Surrogate-model predictions

P4₂/n Zr₃Ge(100) on a Pnnm FeP₂(101) substrate was studied in ML-r2SCAN+rVV10 (remark: this method failed a lab check: work of separation), where its ideal work of separation (W_sep) equals 4.25 J/m2.
P4/mbm Ta3B2(110) on Fm-3m K2Se(110) was studied in ML-r2SCAN+rVV10 (remark: this method failed a lab check: work of separation), where its ideal work of separation (W_sep) equals 1.04 J/m2.
Pnnm FeAs2(001) on I-42m Cu2ZnSiTe4(103) was studied in ML-r2SCAN+rVV10, where its ideal work of separation (W_sep) equals 1.09 J/m2.
Within ML-r2SCAN+rVV10, Pm3̄n V₃Sn(110) on an I4̄2d SiO₂(110) substrate (remark: this method failed a lab check: work of separation) is found to have an ideal work of separation (W_sep) of 2.79 J/m2.
Within ML-r2SCAN+rVV10, P63/mmc Sr(0001) on R-3m NaN3(11-20) (remark: this method failed a lab check: work of separation) is found to have an ideal work of separation (W_sep) of 0.51 J/m2.
Within ML-r2SCAN+rVV10, Pm3̄m ErMg(100) on a C2/m TaSb₂(101̄) substrate is found to have an ideal work of separation (W_sep) of 2.52 J/m2.
Within ML-r2SCAN+rVV10, Fm3̄m Cu(100) on a Fm3̄m ZrO₂(111) substrate (remark: this method failed a lab check: work of separation) is found to have an ideal work of separation (W_sep) of 1.03 J/m2.
P-4m2 InGaAs2(112) [zincblende (110)] on C2/c Ba2ZnO3(001) was studied in ML-r2SCAN+rVV10, where its ideal work of separation (W_sep) equals 1.3 J/m2.
P63/mcm Zr5Si3(10-10) on Cmcm TiSi2(010) was studied in ML-r2SCAN+rVV10, where its ideal work of separation (W_sep) equals 3.95 J/m2.
C222₁ Y₃TaO₇(100) on an Immm Na₂PtO₂(001) substrate was studied in ML-r2SCAN+rVV10, where its ideal work of separation (W_sep) equals 1.6 J/m2.
Within ML-r2SCAN+rVV10, I4/mcm Zr2Ni(101) on Fm-3m Cu(110) is found to have an ideal work of separation (W_sep) of 3.66 J/m2.
Within ML-r2SCAN+rVV10, Pm3̄m Sc₃InN(110) on a P6₃/mmc Tm(0001) substrate is found to have an ideal work of separation (W_sep) of 2.27 J/m2.
Within ML-r2SCAN+rVV10, Pbcn Rh₂S₃(100) on a Pm3̄m CsPbBr₃(100) substrate is found to have an ideal work of separation (W_sep) of 0.63 J/m2.
Within ML-r2SCAN+rVV10, Pbcn V₂C(010) on a P6/mmm TaB₂(101̄1) substrate is found to have an ideal work of separation (W_sep) of 4 J/m2.
Within ML-r2SCAN+rVV10, P6₃/mmc PtSb(101̄1) on a P4̄2₁m BaS₃(100) substrate (remark: this method failed a lab check: work of separation) is found to have an ideal work of separation (W_sep) of 0.92 J/m2.
R3̄m HgIn(101̄4) on a Pnma SrH₂(001) substrate was studied in ML-r2SCAN+rVV10 (remark: this method failed a lab check: work of separation), where its ideal work of separation (W_sep) equals 0.84 J/m2.
Within ML-r2SCAN+rVV10, R3̄c Al₂O₃(0001) on a Fm3̄m AgBr(110) substrate is found to have an ideal work of separation (W_sep) of 1 J/m2.
CuZn(110) bonded to CaWO₄(112) was studied in ML-r2SCAN+rVV10 (remark: this method failed a lab check: a work of adhesion's change between two substrates), where its separation work equals 0.55 J/m2.
Fm3̄m NiSi₂(110) on a Fd3̄m ZrW₂(110) substrate was studied in ML-r2SCAN+rVV10, where its ideal work of separation (W_sep) equals 4.26 J/m2.
Within ML-r2SCAN+rVV10, I4₁md TaP(001) on a P3̄m1 Sc₂C(101̄0) substrate is found to have an ideal work of separation (W_sep) of 4.05 J/m2.
Within ML-r2SCAN+rVV10, I4₁/amd BaCu₂O₂(001) on a P3̄m1 Nd₂O₂Se(011̄1) substrate is found to have an ideal work of separation (W_sep) of 1.12 J/m2.
Cmc21 BaZnF4(110) on C2/m Ga4GeO8(001) was studied in ML-r2SCAN+rVV10, where its ideal work of separation (W_sep) equals 0.85 J/m2.
Rh(001) bonded to corundum-structured Ga₂O₃(0001) was studied in ML-r2SCAN+rVV10 (remark: this method failed a lab check: a work of adhesion's change between two substrates), where its separation work equals 1.54 J/m2.
Fm-3m Ag(100) on Im-3m Cs(111) was studied in ML-r2SCAN+rVV10, where its ideal work of separation (W_sep) equals 0.69 J/m2.